Machine-learning estimates, not calculations

When Ba on Hf's site next to Br on O's site in monoclinic HfO2 (P21/c) is calculated with ML-HSE06 hybrid DFT (remark: shallow levels aren't counted), the (4+/3+) defect level above the top of the valence band is 0.11 eV.
When Cu on Al's site next to Si on Al's site in alpha-Al2O3 (R-3c) is calculated with ML-estimated HSE06 hybrid DFT (remark: shallow levels aren't counted), the (2+/+) defect level above the top of the valence band is 0.25 eV.
When O_i–Sc_Zr in monoclinic ZrO2 (No. 14) is calculated with estimated HSE06 hybrid DFT (remark: shallow levels aren't counted), the (0/−) defect level above the top of the valence band is 1.3 eV.
We ran estimated HSE06 hybrid DFT on O_i–N_i in Ge (remark: shallow levels aren't counted) and found that its (+/0) defect level above the top of the valence band is 0.61 eV.
We ran ML-estimated HSE06 hybrid DFT on Cl_i–Ga_Al in AlN (remark: shallow levels aren't counted) and found that its (+/0) defect level above the top of the valence band is 3.14 eV.
We ran surrogate HSE06 hybrid DFT on Mg_Si–In_C in 4H-SiC (remark: shallow levels aren't counted) and found that its (0/−) defect level above the top of the valence band is 1.56 eV.